compound & symmetry & functional & remark & result \\
\hline
MgSc2Zn2GaRh2 & F-43m & ML-r2SCAN & - & estimated band gap 0.00 eV \\
amorphous As53Sb15Te32 & - & ML-r2SCAN+rVV10 & a learned potential made the glass & mass density 5.45 g/cm3 \\